ML-r2SCAN+rVV10 gives the TaSe2/1L-ZrSe2 contact an unrelaxed work of separation W_sep of 0.3 J/m^2.